Estimates only: a machine-learned model predicted what each named method would give, and no value below is a calculation or measurement. Some random noise has been added.

Going by estimated r2SCAN, the relaxed separation work (lower of the values for leaving the impurity on the film or on the substrate) for Ni(001) on ilmenite-type MgTiO3(10-14) with S at 0.42 monolayer coverage between them (remark: not checked against measurements) should be 0.12 J/m2.
The estimated r2SCAN data give the segregation energy per atom (most stable interface position minus a position inside the semiconductor) for the S_Si substitutional defect located at the Si(001)/TiCu boundary (remark: an idealized interface) as -2.9 eV.
For the S_i defect and the Bi-on-O substitution in adjacent positions in the Y2O3 lattice (remark: all defects neutral), estimated HSE06 gives the defect-defect binding energy as 2.31 eV.
This section concerns Mo at an interstitial site at the interface that Si(111) forms with Sr (remark: an idealized interface), whose energy of segregation (dopant at the optimal interface site minus dopant in the semiconductor) in estimated r2SCAN is -1.64 eV.
We consider β-YF3-type YF3(111) covered first with B at 0.44 monolayer coverage and then with RuAl(110) (remark: not checked against measurements), for which the estimated r2SCAN relaxed work of adhesion is 0.3 J/m2.
Estimated r2SCAN predicts the interface segregation energy (referenced to the dopant inside the semiconductor, negative if the best interface site attracts it) for one Mo atom in an interstitial position where Pt (fcc) meets Ge(111) (remark: an idealized interface) to be about -2.27 eV.
The segregation energy (energy change on moving the dopant from inside the semiconductor to its most stable interface site) for the PdGe/Si(111) heterointerface hosting an extra Ti atom between lattice sites (remark: an idealized interface), according to estimated r2SCAN, is -1.7 eV.
Using estimated HSE06, we find that the neutral-state binding energy for substitutional Nb on the Mo site and an extra Cl atom on the monolayer side by side in monolayer MoS2 is 0.85 eV.
Evaluating the neutral-interstitial binding energy for the complex formed when Pt at an interstitial site joins a complex of one vacancy and three C on adjoining lattice sites in silicon with estimated HSE06 gives 3.4 eV.
The short answer is that the estimated r2SCAN+rVV10 work of adhesion (energy per area to part the interface into relaxed surfaces, leaving the impurity where the energy is lower) for the In(101)/HfSiO4(101) (zircon structure) interface with 2.9 atoms/nm² of S (remark: this method failed a lab check: a work of adhesion's change between two substrates) is about 1.11 J/m2.
The neutral complex binding energy obtained with estimated HSE06 for monolayer WSe2 with Ni substituting for W sitting right next to Cr substituting for W is 1.2 eV.
Turning to a pair of adjacent defects in fluorite CaF2 comprising an extra Zn atom between lattice sites and one Pd atom in an interstitial position, the estimated HSE06 neutral-state binding energy amounts to about 0.78 eV.
